Estimates for ideal, clean interfaces

When PaAs2(001) on an InGaO3(0001) substrate is calculated with surrogate r²SCAN+rVV10 (remark: this method failed a lab check: work of separation), the work per unit area to separate the interface into two free surfaces is 1.8 J/m².
We ran surrogate r²SCAN+rVV10 on TiSi2(010) [Cmcm] on a Cr2AlC(0001) substrate and found that its work per unit area to separate the interface into two free surfaces is 5.1 J/m².